Machine-learning estimates for real and hypothetical materials

compound	space group	system	method	work function [eV]
Ir₃Si₅Zr₂(010) slab	Ibam, #72	-	ML-r2SCAN	4.35
AuRuSn₂(001) slab	P4/mmm, #123	-	ML-r2SCAN	4.52
TaPtTe3	P21/m	(11-2) surface	ML-r2SCAN	4.86
Tm2Fe2Br	P63/mmc	(10-10) surface	ML-r2SCAN+D4	3.35
In₄Ti₂Zr(101) slab	I4/mmm, #139	-	ML-r2SCAN	4.40
Ti3In2C	Cmmm	(111) surface	ML-r2SCAN	4.17
Al₂SnTa₅(117) slab	Fmmm, #69	-	ML-r2SCAN	4.24
RuTaTe₄(210) slab	Pmn2₁, #31	-	ML-r2SCAN	4.87
Cu₃Te₄Ti(210) slab	P-43m, #215	-	ML-r2SCAN+rVV10	4.97
BNb₂Sn₃Zn₉(010) slab	Pmn2₁, #31	-	ML-r2SCAN	4.36
TiMnSb	F-43m	(210) surface	ML-r2SCAN	3.89
P₂PrPt₈(111) slab	C2/m, #12	-	ML-r2SCAN	4.65
BiY₂(010) slab	Pnma, #62	-	ML-r2SCAN+rVV10	3.55
Ca₂Ir₃Si₅(130) slab	C2/c, #15	-	ML-r2SCAN	3.94
Tm2Rh3Sn	R-3m	(21-31) surface	ML-r2SCAN	3.69
Pd₂Sn(11-20) slab	P-62m, #189	-	ML-PBEsol	4.62
MnSe₃SnV(041) slab	Cmcm, #63	-	ML-r2SCAN	4.79
FeIr₆Mo(102) slab	P4/mmm, #123	-	ML-r2SCAN	4.90
CuFe₃Sb₈(111) slab	P2/m, #10	-	ML-PBEsol	4.55
AlSb(11-23) slab	P6₃/mmc, #194	-	ML-r2SCAN	4.77
rock salt CMg(100) slab	-	-	ML-r2SCAN+rVV10	3.29
Bi₂Mn(01-12) slab	P-3m1, #164	-	ML-r2SCAN	4.21
MoPdRu₂(100) slab	Ama2, #40	-	ML-r2SCAN	4.79
RbIr2B2	I4/mmm	(101) surface	ML-r2SCAN+rVV10	3.36